Surrogate-model predictions for materials that may not exist (not first-principles results)

Q: What does ML-DFT (r2SCAN) give for O12 Tm5 Y3 (No. 24)?
A: The optical birefringence is 0.00.

Task: estimate the ML-r2SCAN and r2SCAN+rVV10 result for Ag2 Ba1 Se2 Si1 Te2 (No. 5).
Answer: highest longitudinal-optic (LO) polar mode frequency 423 cm-1

Q: What does ML-r2SCAN+rVV10 shifted to the HSE06 gap give for Br1 Cu1 I1 (No. 2)?
A: The real refractive index (589 nm) is 2.6.

Q: What does ML-DFT (r2SCAN) give for the (001) surface of Hf2ZnGe (P21/m)?
A: The mean in-plane tensile surface stress is 1.4 N/m.

Q: What does ML-r2SCAN+U shifted to the HSE06 gap give for As3 Bi3 Mn2 S12 (No. 143)?
A: The 589 nm absorption coefficient due to k-conserving transitions is 2 per μm.

Task: estimate the ML-DFT (r2SCAN) result for Cs8 Se3 Te1 (No. 6).
Answer: Debye temperature θD from the average phonon frequency 125 K

Q: What does ML-DFT (r2SCAN) give for HoCo2Al8 (Pbam)?
A: The imaginary part of the dielectric constant due to interband transitions at 1.5 eV is 30.

Task: estimate the ML-DFT (r2SCAN) result for Al1 Hf1 Mn1 Ti1 (No. 216).
Answer: imaginary part of the dielectric constant due to interband transitions at 0.5 eV 42